ZrGa contact on InAlP2(001) by ML-r2SCAN with HSE06 band edges (remark: this method failed a lab check) -> electron barrier 1.0 eV
Fe3Si on Si(001), with segregated Ge by ML-r2SCAN with HSE06 band edges (remark: this method failed a lab check) -> electron barrier 0.5 eV
ScP on SiGe(001) by ML-r2SCAN with HSE06 band edges (remark: this method failed a lab check) -> electron barrier 0.5 eV
Lu5Si3 contact on germanium(110) by ML-r2SCAN with HSE06 band edges (remark: this method failed a lab check) -> electron barrier 0.5 eV
Sc3Si5 on BAs(001) by ML-r2SCAN with HSE06 band edges (remark: this method failed a lab check) -> electron barrier 1.1 eV
trimolybdenum silicide contact on AlGaN2(000-1) by ML-r2SCAN with HSE06 band edges (remark: this method failed a lab check) -> electron barrier 1.5 eV
copper dialuminide contact on AlGaAs2(110) by ML-r2SCAN with HSE06 band edges (remark: this method failed a lab check) -> electron barrier 0.9 eV
Sc5Si3 contact on silicon(111), with S segregated at the interface by ML-r2SCAN with HSE06 band edges (remark: this method failed a lab check) -> electron barrier 0.3 eV
TiZn3 contact on β-Ga2O3(100) by ML-r2SCAN with HSE06 band edges (remark: this method failed a lab check) -> electron barrier 0.2 eV
VNi3 contact on cadmium telluride (110) by ML-r2SCAN with HSE06 band edges (remark: this method failed a lab check) -> electron barrier -0.1 eV
Ru2B3 on BAs(001) by ML-r2SCAN with HSE06 band edges (remark: this method failed a lab check) -> electron barrier 1.3 eV
nickel diarsenide contact on 6H-SiC(0001) by ML-r2SCAN with HSE06 band edges (remark: this method failed a lab check) -> electron barrier 1.0 eV
YCu5 on Si(111), with segregated Ag by ML-r2SCAN with HSE06 band edges (remark: this method failed a lab check) -> electron barrier 0.4 eV
Hf3Rh5 contact on zinc telluride (110) by ML-r2SCAN with HSE06 band edges (remark: this method failed a lab check) -> electron barrier 0.9 eV
Sc3CoC4 on 6H-SiC(0001) by ML-r2SCAN with HSE06 band edges (remark: this method failed a lab check) -> electron barrier 1.0 eV
diiron arsenide contact on gallium arsenide (001) by ML-r2SCAN with HSE06 band edges (remark: this method failed a lab check) -> electron barrier 0.7 eV